Estimates, from a fitted model

The ML-estimated highest phonon frequency of Fe<sub>4</sub>Na<sub>15</sub>N<sub>3</sub>O<sub>9</sub> is usually quoted as 786 cm⁻¹.

The ML-estimated highest phonon frequency of NdGa<sub>3</sub>As<sub>4</sub>Se<sub>12</sub> is usually quoted as 302 cm⁻¹.

The ML-estimated highest phonon frequency of CsP<sub>3</sub>C<sub>8</sub>I<sub>3</sub>N<sub>11</sub> is usually quoted as 2136 cm⁻¹.

The ML-estimated highest phonon frequency of B<sub>5</sub>P<sub>2</sub>F<sub>21</sub> (P4<sub>1</sub>2<sub>1</sub>2, #92) is usually quoted as 1239 cm⁻¹.

The ML-estimated highest phonon frequency of Sn<sub>2</sub>La<sub>6</sub>O<sub>5</sub>Se<sub>8</sub> is usually quoted as 531 cm⁻¹.